| crystal | symmetry | system | theory | result |
|---|---|---|---|---|
| strontium nitride hydride (Sr2NH) | #227 | at 300 K | ML-r2SCAN | isotopically pure lattice thermal conductivity 5.1 W/(m K) |
| O6 Pt1 Sn2 | #220 | temperature: 300 | ML-r2SCAN | mean lattice thermal conductivity with one isotope of each element at 300 K by the Boltzmann equation in r2SCAN 14.9 W/(m K) |
| K2 Li2 S1 Se1 | #99 | - | ML-r2SCAN+rVV10 | mean lattice thermal conductivity with one isotope of each element at 300 K by the Boltzmann equation in r2SCAN 2.84 W/(m K) |
| Gd16 Li2 O29 P2 Zn2 | #33 | temperature: 300 | ML-r2SCAN | mean lattice thermal conductivity with one isotope of each element at 300 K by the Boltzmann equation in r2SCAN 2.03 W/(m K) |
| F5 H1 Li1 Mn1 Se1 | #2 | at 300 K | ML-r2SCAN+U | isotopically pure lattice thermal conductivity 1.69 W/(m K) |
| Ba1 Ca1 P2 Sr1 | #186 | - | ML-r2SCAN+rVV10 | mean lattice thermal conductivity with one isotope of each element at 300 K by the Boltzmann equation in r2SCAN 1.78 W/(m K) |
| Ag1 Ga1 Mg2 S4 | #121 | at 300 K | ML-r2SCAN | isotopically pure lattice thermal conductivity 3.4 W/(m K) |
| Al2 Hg1 Se4 | #62 | temperature: 300 | ML-r2SCAN | mean lattice thermal conductivity with one isotope of each element at 300 K by the Boltzmann equation in r2SCAN 1.44 W/(m K) |
| AlVSe2O8 | Pm | - | ML-r2SCAN+D4 | mean lattice thermal conductivity with one isotope of each element at 300 K by the Boltzmann equation in r2SCAN 3.9 W/(m K) |
| Ag1 O8 Pd1 S2 | #12 | at 300 K | ML-r2SCAN | isotopically pure lattice thermal conductivity 1.40 W/(m K) |
| K1 N2 Ta1 | #166 | at 300 K | ML-r2SCAN | isotopically pure lattice thermal conductivity 7.9 W/(m K) |
| Ga3Co5O12 | P1 | temperature: 300 | ML-r2SCAN | mean lattice thermal conductivity with one isotope of each element at 300 K by the Boltzmann equation in r2SCAN 30.7 W/(m K) |
| K3 O8 P2 Tm1 | #11 | at 300 K | ML-r2SCAN | isotopically pure lattice thermal conductivity 1.40 W/(m K) |
| In2 Mg1 Mn1 O6 | #146 | at 300 K | ML-r2SCAN+U | isotopically pure lattice thermal conductivity 10.5 W/(m K) |
| Cs4Zn6PbS9 | C2/c | at 300 K | ML-r2SCAN+rVV10 | isotopically pure lattice thermal conductivity 0.65 W/(m K) |
| Na3TaS2O2 | R-3c | - | ML-r2SCAN+rVV10 | mean lattice thermal conductivity with one isotope of each element at 300 K by the Boltzmann equation in r2SCAN 1.67 W/(m K) |
| As2 P1 Sr3 | #189 | at 300 K | ML-r2SCAN+rVV10 | isotopically pure lattice thermal conductivity 4.0 W/(m K) |
| Cr1 Sb1 Te4 Zn1 | #2 | at 300 K | ML-r2SCAN | isotopically pure lattice thermal conductivity 2.16 W/(m K) |
| Cu1 F6 Sr1 | #2 | at 300 K | ML-r2SCAN | isotopically pure lattice thermal conductivity 1.95 W/(m K) |
| As1 Li2 N1 Zn2 | #129 | temperature: 300 | ML-r2SCAN | mean lattice thermal conductivity with one isotope of each element at 300 K by the Boltzmann equation in r2SCAN 3.7 W/(m K) |
| Ce2PoO2 | I4/mmm | - | ML-r2SCAN+rVV10 | mean lattice thermal conductivity with one isotope of each element at 300 K by the Boltzmann equation in r2SCAN 4.7 W/(m K) |
| Ca1 O10 Sc2 Ta3 | #4 | - | ML-r2SCAN | mean lattice thermal conductivity with one isotope of each element at 300 K by the Boltzmann equation in r2SCAN 4.2 W/(m K) |
| Zn2P2O7 | C2/c | at 300 K | ML-r2SCAN | isotopically pure lattice thermal conductivity 2.89 W/(m K) |
| ZnIn2O4 | Fd-3m | at 300 K | ML-r2SCAN | isotopically pure lattice thermal conductivity 18.6 W/(m K) |